Estimates, from a fitted model

OK so AgIO2F2 has an ML-estimated ΔH_f of -0.99 eV/atom.